Estimated by a model fitted to DFT

Calculations on I4/mcm TiSb2(110) on P4/mmm TiAl(001) with ML-estimated r2SCAN+rVV10 yield a work per unit area to separate the interface into two free surfaces of 3 J m⁻².
With ML-estimated r2SCAN+rVV10, we obtain for Pm$\bar{3}$m AuZn (110) deposited on I$\bar{4}$ Ni$_{3}$P (110) a work per unit area to separate the interface into two free surfaces of 2.4 J m⁻².
Calculations on P6$_{3}$/mmc Lu (0001) deposited on Fm$\bar{3}$m LiI (111) with ML-estimated r2SCAN+rVV10 (remark: this method failed a lab check: work of separation) yield a work per unit area to separate the interface into two free surfaces of 0.7 J m⁻².
With ML-estimated r2SCAN+rVV10, we obtain for an Au (111) coating on MnP-type PdSi (011) (remark: this method has passed no lab check, and failed one on pairs that react) a reversible work per unit area to separate the interface into two free surfaces of 2.4 J m⁻².
With ML-estimated r2SCAN+rVV10, we obtain for P6$_{3}$/mmc AlTi$_{4}$N$_{3}$ (0001) deposited on I$\bar{4}$2d AgAlTe$_{2}$ (110) (remark: this method failed a lab check: work of separation) a work per unit area to separate the interface into two free surfaces of 2.4 J m⁻².
With ML-estimated r2SCAN+rVV10, we obtain for Pbam Bi$_{2}$Al$_{4}$O$_{9}$ (010) deposited on Fd$\bar{3}$m ZnAl$_{2}$O$_{4}$ (110) a work per unit area to separate the interface into two free surfaces of 1.1 J m⁻².
Calculations on Pm$\bar{3}$m Ti$_{3}$AlN (100) deposited on P2$_{1}$2$_{1}$2$_{1}$ KAs (001) with ML-estimated r2SCAN+rVV10 (remark: this method failed a lab check: work of separation) yield a work per unit area to separate the interface into two free surfaces of 0.7 J m⁻².
Calculations on P63/mmc Os(10-11) on P-4m2 AlInP2(112) [zincblende (110)] with ML-estimated r2SCAN+rVV10 (remark: this method failed a lab check: work of separation) yield a work per unit area to separate the interface into two free surfaces of 3.4 J m⁻².